Values estimated by a neural network for materials that may not exist.

With ML-DFT-r2SCAN, we obtain for the (112) surface of CrBON [Pmc21] (from the bulk band edges) an ionization energy of 4.36 eV.
Calculations on the monoclinic GaCd$_2$SeS$_2$ (101) surface [P2$_1$, #4] (from the bulk band edges) with ML-DFT-HSE06 yield an ionization energy of 5.80 eV.
With ML-r²SCAN+rVV10, we obtain for the rhombohedral BeHgSe$_2$ (11$\bar{2}$0) surface [R3m, #160] (from the bulk band edges) an ionization energy of 5.45 eV.
With ML-DFT-r2SCAN, we obtain for the (001) surface of GdLuO3 [Pnma] (from the bulk band edges) an ionization energy of 5.46 eV.
With ML-DFT-HSE06, we obtain for the orthorhombic TiZnSr$_2$S$_5$ (010) surface [Cmc2$_1$, #36] (from the bulk band edges) an ionization energy of 6.62 eV.
With ML-r²SCAN+rVV10, we obtain for the orthorhombic Sc$_2$Se$_2$S (001) surface [Immm, #71] (from the bulk band edges) an ionization energy of 5.84 eV.
With ML-DFT-HSE06, we obtain for the melilite-type ZnSr$_2$Ge$_2$S$_6$O (201) surface (from the bulk band edges) an ionization energy of 6.95 eV.
Calculations on the tetragonal ZnBeMnSe$_3$ (102) surface [I$\bar{4}$2d, #122] (from the bulk band edges) with ML-r²SCAN+rVV10 yield an ionization energy of 5.91 eV.
Calculations on the monoclinic AgYCaO$_3$ (10$\bar{1}$) surface [P2$_1$/m, #11] (from the bulk band edges) with ML-DFT-HSE06 yield an ionization energy of 5.17 eV.
With ML-DFT-HSE06, we obtain for the (112̄0) facet of Nd₃CuGeS₇ [R3̄, rhombohedral] (from the bulk band edges) (remark: 4f levels left out) an ionization energy of 4.82 eV.
Calculations on the trigonal MnBaTeS$_6$ (10$\bar{1}$0) surface [P312, #149] (from the bulk band edges) with ML-r²SCAN+U yield an ionization energy of 5.66 eV.
Calculations on the monoclinic Hg$_2$P$_3$Cl (11$\bar{1}$) surface [C2/c, #15] (from the bulk band edges) with ML-DFT-HSE06 yield an ionization energy of 6.05 eV.
With ML-DFT-HSE06, we obtain for the monoclinic Be$_7$Si$_2$O$_{11}$ (100) surface [P2$_1$, #4] (from the bulk band edges) an ionization energy of 9.00 eV.
With ML-DFT-r2SCAN, we obtain for the orthorhombic MnCsO$_4$ (010) surface [Pnma, #62] (from the bulk band edges) an ionization energy of 7.58 eV.
Calculations on the rhombohedral SrBa$_2$B$_6$O$_{12}$ (10$\bar{1}$4) surface [R$\bar{3}$c, #167] (from the bulk band edges) with ML-DFT-HSE06 yield an ionization energy of 7.33 eV.
Calculations on the monoclinic Au$_2$CuI$_8$ (001) surface [P2$_1$/c, #14] (from the bulk band edges) with ML-DFT-HSE06 yield an ionization energy of 6.59 eV.